Neural-network predictions for known or invented materials

## Ca3BeAl8O16 (calcium beryllium aluminum oxide) (P-4m2)
ML-r2SCAN meta-GGA results
Young's modulus: 209 GPa

## TiNb6Mo5 (Cmmm)
ML-r2SCAN meta-GGA results
Young's modulus: 159 GPa

## Ag2InAlTe4 (I-4)
ML-r²SCAN+rVV10 results
Young's modulus: 40 GPa

## Rh2Ni3As (rhodium nickel arsenide) (P6_3/m)
ML-r2SCAN meta-GGA results
Young's modulus: 193 GPa

## Ta-Fe-Rh-Al compound TaFeRhAl (F-43m)
ML-r2SCAN meta-GGA results
Young's modulus: 250 GPa

## Mn3 Os4 Sb12 Ta1 Tb1 (P3m1)
ML-r2SCAN meta-GGA results
Young's modulus: 154 GPa

## N6 Si2 Zn13 (I-43m)
ML-r2SCAN meta-GGA results
Young's modulus: 132 GPa

## Nb-Pd compound Nb12Pd (R-3m)
ML-r2SCAN meta-GGA results
Young's modulus: 154 GPa

## As3 Bi1 (I-4)
ML-r2SCAN meta-GGA results
Young's modulus: 38 GPa

## Nb-Ir-Zr compound NbIrZr3 (Cmcm)
ML-r2SCAN meta-GGA results
Young's modulus: 137 GPa

## Ba3 Hf8 Si1 W4 (F-43m)
ML-r²SCAN+rVV10 results
Young's modulus: 91 GPa

## Be2SnS4 (beryllium tin sulfide) (Pnma)
ML-r²SCAN+rVV10 results
Young's modulus: 84 GPa

## Ti6CoC4 (titanium cobalt carbide) (Cmcm)
ML-r2SCAN meta-GGA results
Young's modulus: 344 GPa

## Sr-Zn-Ni-Ag compound SrZn4Ni8Ag3 (R3m)
ML-r2SCAN meta-GGA results
Young's modulus: 115 GPa

## Ta-Pt-Zn compound TaPt3Zn2 (P4/mmm)
ML-r2SCAN meta-GGA results
Young's modulus: 232 GPa

## ZrSn2Ge (zirconium tin germanide) (Cmcm)
ML-r2SCAN meta-GGA results
Young's modulus: 108 GPa

## TaBSe (R-3m)
ML-r²SCAN+D4 results
Young's modulus: 118 GPa

## Zr6BeBi2 (P-62m)
ML-r2SCAN meta-GGA results
Young's modulus: 160 GPa

## Ba2 K1 O12 Rb2 Sb1 W2 (P-1)
ML-r2SCAN meta-GGA results
Young's modulus: 39 GPa

## CsTi2EuO6 (cesium titanium europium oxide) (P-31m)
ML-r²SCAN+U results
Young's modulus: 84 GPa

## MgZnMnF6 (P-31c)
ML-r²SCAN+U results
Young's modulus: 104 GPa

## ZnMnYS4 (zinc manganese yttrium sulfide) (Imma)
ML-r2SCAN meta-GGA results
Young's modulus: 69 GPa

## CaCoPdGe2 (calcium cobalt palladium germanide) (I-4m2)
ML-r2SCAN meta-GGA results
Young's modulus: 125 GPa

## langbeinite K2Ni2(SO4)3
ML-r²SCAN+U results
Young's modulus: 89 GPa